CsScPbBr6 [#149] by ML-r²SCAN+rVV10 => estimated band gap in the presence of spin-orbit coupling 3.15 eV
GaInSc [#12] by ML-DFT (r2SCAN) => cohesion energy 3.59 eV per atom
Pt11Al3 [#71] by ML-DFT (r2SCAN) => root-mean-square Fermi velocity 3.82 ×10⁵ m/s
CaCo2GeC [Cmcm] by ML-DFT (r2SCAN) (remark: probably metallic, and in good metals electrons carry most of the heat) => minimum lattice thermal conductivity 1.31 W/(m K)